Machine-learning estimates

Q: What does ML-r2SCAN meta-GGA give for Ba4Ca8Pt3N3 [P312]?
A: The phonon-limited resistivity at 300 K is 71 μΩ cm.

Q: What does ML-r2SCAN meta-GGA give for BBaIr2Zn2 [P4/mmm]?
A: The estimated band gap is 0.00 eV.

Q: What does ML-r²SCAN with HSE06's shift give for amorphous La0.38Ti0.37W0.25O2.06 (remark: a learned potential made the glass; this method failed a lab check)?
A: The estimated Tauc gap is 4.29 eV.

Task: estimate the ML-r²SCAN+rVV10 with HSE06 band edges result for Co(0001)/lithium niobate-structured LiTaO3(10−10).
Answer: electron barrier 1.44 eV

Q: What does ML-r²SCAN+rVV10 give for a Cu2HgSiTe4(001)/Sc2O2S(0001) junction (remark: this method failed a lab check)?
A: The work of separation is 0.42 J/m².

Q: What does ML-r²SCAN+rVV10 with HSE06 band edges give for Y2SiO5(10-1) grown on Cs2P3(001)?
A: The valence offset (film less substrate) is -4.50 eV.

Task: estimate the ML-r2SCAN meta-GGA result for amorphous Si0.73Al0.19Sr0.08O1.825 (remark: a learned potential made the glass).
Answer: estimated gap with tail states 4.64 eV

Task: estimate the ML-r2SCAN meta-GGA result for Ga6Mg9ThZn29 [P6/mmm].
Answer: phonon-limited resistivity at 300 K 20.9 μΩ cm

Q: What does ML-r²SCAN+rVV10 with HSE06 band edges give for ZnTe(110) contacted by ScPd3(110) (remark: this method failed a lab check)?
A: The electron barrier is 1.27 eV.

Q: What does ML-r²SCAN+rVV10 with HSE06 band edges give for Ni(111) on YAlO3(001) (orthorhombic perovskite structure)?
A: The electron barrier is 3.55 eV.

Task: estimate the ML-r²SCAN+rVV10 with HSE06 band edges result for SnF3(110) grown on AlSb(110).
Answer: valence offset (film less substrate) -2.67 eV

Task: estimate the ML-r²SCAN+rVV10 result for amorphous Te0.64Nb0.26Ti0.1O2.13 (remark: a learned potential made the glass).
Answer: Young's modulus 56 GPa

Task: estimate the ML-r²SCAN+rVV10 with HSE06 band edges result for orthorhombic CsPbBr3(010) contacted by YPt3(100) (remark: this method failed a lab check).
Answer: electron barrier 1.06 eV

Task: estimate the ML-r2SCAN meta-GGA result for Er3Mn [Pnma].
Answer: plasma frequency 1.44 eV

Q: What does ML-r²SCAN+rVV10 on a learned potential's paths give for As migration by the vacancy mechanism in Y5In2As [I4/mcm] (charge: 2, path: the easiest)?
A: The migration barrier is 2.10 eV.

Task: estimate the ML-r2SCAN meta-GGA result for BeCaCdF4O4Se [I-4m2].
Answer: estimated band gap 4.45 eV

Q: What does ML-HSE06 hybrid DFT give for the point defect La_Ca in CaCdO2 [Cm] (remark: further charges may be stable)?
A: The transition level above valence band (+1/0) is 2.47 eV.

Task: estimate the ML-HSE06 hybrid DFT result for the point defect P_i in Mg2P2Se6 [C2/m] (remark: further charges may be stable).
Answer: transition level above valence band (0/-1) 1.53 eV

Q: What does ML-r²SCAN+rVV10 give for amorphous Hf0.66Al0.2La0.14O1.83 (remark: a learned potential made the glass)?
A: The density is 7.99 g/cm³.

Q: What does ML-r²SCAN+rVV10 give for a RbErO2(10-14)/Nb5Se4(110) junction (remark: this method failed a lab check)?
A: The work of separation is 0.84 J/m².

Q: What does ML-r2SCAN meta-GGA give for the (105) surface plane of Al2BaCu2 [I4/mmm]?
A: The work function is 2.82 eV.

Task: estimate the ML-r2SCAN meta-GGA result for AlCu6Ru8Si7Tc8V2 [Fm-3m].
Answer: bulk modulus 261 GPa

Task: estimate the ML-r2SCAN meta-GGA result for Bi4Li3Mg3Pd26Sn6 [P222_1].
Answer: plasma frequency 3.31 eV

Q: What does ML-r2SCAN meta-GGA give for the (210) surface plane of CdSb-type zinc monoarsenide?
A: The surface energy is 0.53 J/m2.

Q: What does ML-r2SCAN meta-GGA give for the (110) surface plane of Cr7Mg14Mn2Th [Pmm2]?
A: The surface energy is 1.04 J/m2.

Task: estimate the ML-HSE06 hybrid DFT result for Ag2F8HgZr [Pmmm].
Answer: estimated band gap 2.87 eV

Q: What does ML-r2SCAN meta-GGA give for NbAl10Cu4Ir6Rh [Pm-3m]?
A: The bulk modulus is 207 GPa.

Task: estimate the ML-r2SCAN meta-GGA result for I in Ag at 600 K.
Answer: free energy of segregation to grain boundaries -0.63 eV

Task: estimate the ML-r²SCAN with HSE06 band edges result for the point defect V_Hf in As2Hf2IrNb [Pm] (remark: further charges may be stable).
Answer: transition level above valence band (+1/0) 0.39 eV

Task: estimate the ML-r²SCAN+rVV10 result for amorphous Ge0.25Sb0.19Te0.56 (remark: a learned potential made the glass).
Answer: Young's modulus 23.5 GPa

Q: What does an ML model of a dielectric-dependent hybrid with spin–orbit coupling give for the β-Al0.5In0.25Ga1.25O3/β-(Al0.75Ga0.25)2O3 interface grown on β-Lu2O3(001) (remark: this method failed a lab check)?
A: The hole barrier from the first layer into the second is 0.36 eV.

Q: What does ML-r2SCAN meta-GGA give for the (010) surface plane of Cu3Hf2S3 [Pmmn]?
A: The work function is 4.23 eV.